1. ZnMn3S4 in P-43m: ML-DFT-r2SCAN G 22.1 GPa